Calculated results with some random noise added

alpha-quartz silicon(IV) oxide (space group P3_221), pair made of a boron substitutional on silicon and a boron substitutional on silicon (BSi–BSi)
functional: approximate hybrid DFT (HSE06)
pairing energy (energy released on pairing) for B(Si)⁻¹ + B(Si)⁰ -> (B(Si)-B(Si))⁻¹: 0.78 eV

zircon-type hafnium(IV) silicate, pair made of a titanium substitutional on hafnium and a hafnium vacancy (TiHf–VHf)
functional: approximate hybrid DFT (HSE06)
pairing energy (energy released on pairing) for Ti(Hf)⁰ + V(Hf)⁰ -> (Ti(Hf)-V(Hf))⁰: 0.49 eV

bixbyite yttrium sesquioxide, migration of the argon interstitial, q = 0
functional: approximate DFT (r2SCAN)
three-dimensional migration energy: 1.78 eV

monoclinic HfO2 (space group P21/c), Mg on Hf's site next to Sc on Hf's site
functional: approximate hybrid DFT (HSE06)
remark: the host may rearrange around Mg_Hf–Sc_Hf(+1); the host may rearrange around Mg_Hf(+1)
pairing energy (energy released on pairing) for Mg(Hf)⁺¹ + Sc(Hf)⁰ -> (Mg(Hf)-Sc(Hf))⁺¹: 0.46 eV

4H-carborundum, pair made of a beryllium substitutional on silicon and a phosphorus substitutional on silicon (BeSi–PSi)
functional: approximate hybrid DFT (HSE06)
pairing energy (energy released on pairing) for p-type limit, EF = Ev: 0.19 eV

α-aluminum(III) oxide, pair made of a chlorine substitutional on oxygen and a hafnium substitutional on aluminum (ClO–HfAl)
functional: approximate hybrid DFT (HSE06)
pairing energy (energy released on pairing) for Cl(O)⁺¹ + Hf(Al)⁰ -> (Cl(O)-Hf(Al))⁺¹: 0.29 eV

wurtzite beryllium monoxide, pair made of a beryllium vacancy and an oxygen vacancy (VBe–VO)
functional: approximate hybrid DFT (HSE06)
pairing energy (energy released on pairing) for EF = Ev + Eg/2: 2.33 eV

α-gallium mononitride, pair made of an arsenic substitutional on nitrogen and a native gallium interstitial (As(N)–Ga(i))
functional: approximate hybrid DFT (HSE06)
pairing energy (energy released on pairing) for EF = Ev + Eg/2: 0.87 eV

diamond cubic elemental silicon, pair made of a substitutional platinum atom and an interstitial oxygen atom (Pt(Si)–O(i))
functional: approximate hybrid DFT (HSE06)
pairing energy (energy released on pairing) for Pt(Si)⁺¹ + O(i)⁰ -> (Pt(Si)-O(i))⁺¹: 0.34 eV

wurtzite aluminium nitride (space group P6_3mc), yttrium substitutional on aluminum (YAl)
functional: approximate hybrid DFT (HSE06)
(+1/0) thermodynamic transition level above the valence band edge: 0.39 eV

rhombohedral yttrium oxide fluoride, vacancy-assisted diffusion of substitutional beryllium on yttrium sites, q = -4
functional: approximate hybrid DFT (HSE06)
remark: The guest and the vacancy have formal charges of one sign, so they may repel, and be kept together only by the definition; The lowest form's or the saddle's largest moves, in the smaller cell and then in HSE06, add up to over 0.8 Å, so HSE06's value is less sure
Em in the (0 0 1) plane: 2.1 eV

ZnO (space group P63mc), Si migration by the interstitial mechanism, wurtzite, charge +4
functional: approximate DFT (r2SCAN)
Em in the (0 0 1) plane: 2.48 eV